Machine-learning estimates, not calculations

Calculations on the ($\mathrm{C_{O}}$–$\mathrm{Cu_{Si}}$) defect complex in α-quartz SiO$_2$ with ML-estimated HSE06 hybrid DFT (remark: shallow levels aren't counted) yield a trap level E$_t$ − E$_v$ (+/-) of 3.44 eV.

Calculations on the ($\mathrm{Va_{Al}}$–$\mathrm{Na_{i}}$) defect complex in zinc-blende AlAs with ML-predicted HSE06 hybrid DFT (remark: shallow levels aren't counted) yield a trap level E$_t$ − E$_v$ (-/2-) of 0.81 eV.

Calculations on the ($\mathrm{Sr_{Hf}}$–$\mathrm{Cr_{i}}$) defect complex in ferroelectric orthorhombic HfO$_2$ with ML-estimated HSE06 hybrid DFT (remark: shallow levels aren't counted) yield a trap level E$_t$ − E$_v$ (0/-) of 3.43 eV.

Calculations on Sc on Zr's site next to interstitial Ni in monoclinic ZrO2 (P21/c) with surrogate HSE06 hybrid DFT (remark: shallow levels aren't counted) yield a trap level E$_t$ − E$_v$ (3+/2+) of 0.18 eV.

With surrogate HSE06 hybrid DFT, we obtain for Mo on In's site next to Se on P's site in zinc-blende InP (F-43m) (remark: shallow levels aren't counted) a trap level E$_t$ − E$_v$ (+/0) of 0.95 eV.

Calculations on the ($\mathrm{Cl_{O}}$–$\mathrm{Ni_{Ga}}$) defect complex in β-Ga$_2$O$_3$ (C2/m, #12) with surrogate HSE06 hybrid DFT (remark: shallow levels aren't counted) yield a trap level E$_t$ − E$_v$ (2+/+) of 0.55 eV.

With ML-estimated HSE06 hybrid DFT, we obtain for the ($\mathrm{Ag_{Si}}$–$\mathrm{Se_{Si}}$) defect complex in c-Si (remark: shallow levels aren't counted) a trap level E$_t$ − E$_v$ (0/-) of 0.96 eV.

With estimated HSE06 hybrid DFT, we obtain for the ($\mathrm{Ag_{Si}}$–$\mathrm{Ti_{Si}}$) defect complex in 4H-SiC (P6$_3$mc, #186) (remark: shallow levels aren't counted) a trap level E$_t$ − E$_v$ (-/2-) of 1.64 eV.

Calculations on the ($\mathrm{C_{Zr}}$–$\mathrm{Se_{O}}$) defect complex in zircon-type ZrSiO$_4$ with ML-estimated HSE06 hybrid DFT (remark: shallow levels aren't counted) yield a trap level E$_t$ − E$_v$ (4+/3+) of 0.32 eV.

With ML-predicted HSE06 hybrid DFT, we obtain for the ($\mathrm{Hf_{Ga}}$–$\mathrm{Va_{Ga}}$) defect complex in wurtzite GaN (remark: shallow levels aren't counted) a trap level E$_t$ − E$_v$ (-/2-) of 1.83 eV.

Calculations on Hf on B's site next to interstitial Li in BN (F-43m) with ML-estimated HSE06 hybrid DFT (remark: shallow levels aren't counted) yield a trap level E$_t$ − E$_v$ (2+/+) of 3.76 eV.

Calculations on K on Al's site next to Sr on Al's site in theta-Al2O3 (C2/m) with estimated HSE06 hybrid DFT (remark: shallow levels aren't counted) yield a trap level E$_t$ − E$_v$ (0/-) of 1.36 eV.